Machine-learning estimates, not calculations

Ir(111) [Fm-3m]/BaNiF6(11-20) [R-3m] junction
functional: estimated r2SCAN+rVV10
remark: this method failed a lab check: work of separation
work of separation: 1.38 J/m²

ZrRh3(100) [Pm-3m]/Ag(110) [Fm-3m] junction
functional: estimated r2SCAN+rVV10
work of separation: 3.06 J/m²

NbP(103) [I41md]/In(101) [I4/mmm] junction
functional: estimated r2SCAN+rVV10
work of separation: 1.43 J/m²

YNi2(111) [Fd-3m]/SrCuAs(0001) [P63/mmc] junction
functional: estimated r2SCAN+rVV10
remark: this method failed a lab check: work of separation
work of separation: 1.8 J/m²

F-43m CuI(100) on Fd-3m ZnGa2O4(100)
functional: estimated r2SCAN+rVV10
work of separation: 0.9 J/m²

YSi2(10-11) [P6/mmm]/MoTe2(0001) [P63/mmc] junction
functional: estimated r2SCAN+rVV10
remark: this method failed a lab check: work of separation
work of separation: 0.42 J/m²

Co(0001) on Mo-ended SrMoO3(001) (cubic perovskite structure)
functional: estimated r2SCAN+rVV10
remark: this method has passed no lab check, and failed one on pairs that react
work of separation: 2.49 J/m²

W5Si3(100) [I4/mcm]/RbBr(100) [Fm-3m] junction
functional: estimated r2SCAN+rVV10
remark: this method failed a lab check: work of separation
work of separation: 0.62 J/m²

Sn(101) [I41/amd]/HfB2(11-20) [P6/mmm] junction
functional: estimated r2SCAN+rVV10
work of separation: 2.5 J/m²

FePt(101) [P4/mmm]/Ag2F(01-11) [P-3m1] junction
functional: estimated r2SCAN+rVV10
work of separation: 1.97 J/m²

TiIr3(110) [Pm-3m]/Bi3Se4(0001) [R-3m] junction
functional: estimated r2SCAN+rVV10
work of separation: 2.53 J/m²

PbTe(100) [Fm-3m]/CdO(100) [Fm-3m] junction
functional: estimated r2SCAN+rVV10
work of separation: 0.69 J/m²

Pt(111) [Fm-3m]/Y5Ge3(10-10) [P63/mcm] junction
functional: estimated r2SCAN+rVV10
work of separation: 4.42 J/m²

YH2(110) [Fm-3m]/C(0001) [P63/mmc] junction
functional: estimated r2SCAN+rVV10
work of separation: 1.02 J/m²

LaBi(100) [Fm-3m]/CdTe(110) [F-43m] junction
functional: estimated r2SCAN+rVV10
remark: this method failed a lab check: work of separation
work of separation: 0.51 J/m²

NbRh3(100) [Pm-3m]/ErMg(110) [Pm-3m] junction
functional: estimated r2SCAN+rVV10
work of separation: 4.15 J/m²